These calculated values have been blurred a little, so none is exact.

In this work, the E$_{bind}$ of the vacancy-impurity complex (attractive if > 0) for diffusion of tantalum-site silicon via tantalum vacancies in bcc tantalum (Im$\bar{3}$m, cubic) at the approximate DFT-r2SCAN level is 0.50 eV.
The entry for the GaTe/HfNCl vdW heterojunction records the approximate r2SCAN+rVV10 with HSE06 band edges CBO (top layer relative to the bottom layer) as 0.65 eV.
Within approximate DFT-r2SCAN, the E(d = 4.41 Å) − E(nearest pair) for q = 0 (lowest found) for Si on Ge's site next to Si on Ge's site in rutile GeO2 (P42/mnm) comes to -0.16 eV.
In the case of substitutional phosphorus on the silicon site complexed with substitutional antimony on the silicon site in zinc blende SiGe (F$\bar{4}$3m, cubic, ordered alloy), the E(d = 5.55 Å) − E(nearest pair) for q = +2 (lowest found) from approximate DFT-r2SCAN is -0.06 eV.
The value we adopt for the approximate DFT-r2SCAN E(d = 4.24 Å) − E(nearest pair) for q = -4 (lowest found) of C on O's site next to Mg on Hf's site in HfZrO4 (Pc, an ordered alloy) is about -0.47 eV.
Approximate DFT-r2SCAN | helium diffusing interstitially in β-silicon nitride (P6$_3$/m, hexagonal, neutral charge state) | migration energy along [0 0 1] | 0.21 eV
Turning to a MgSe$_{1-x}$Te$_x$ (x = 0.75)/Hg$_x$Zn$_{1-x}$Te (x = 0.6875) heterostructure on a (001) MgS$_{0.125}$Te$_{0.875}$ substrate, the approximate HSE06 + spin-orbit coupling VBO (first layer relative to the second layer) amounts to -1.0 eV.
In approximate LDA (VASP, on a learned potential's structure, mesh ang: 32), the ΔE$_{seg}$ per defect associated with a (20-21) grain boundary in Ru with S for its tight atom is about -0.8 eV.
Here the complex binding energy (energy released on pairing) for (Na$_{Zn}$–H$_{i}$)$^{0}$ formed from Na$_{Zn}^{-1}$ + H$_{i}^{+1}$ for substitutional sodium on the zinc site complexed with interstitial hydrogen in zinc oxide (ZnO) (remark: a level of Na_Zn may be missing) is given by approximate DFT-HSE06 as about 0.9 eV.
The value we adopt for the approximate DFT-HSE06 E(+1/-1) - E$_{VBM}$ of B on Si's site next to interstitial O in zinc-blende SiGe (F-43m, an ordered alloy) (remark: at or just beyond a band edge in HSE06) is 0.44 eV.
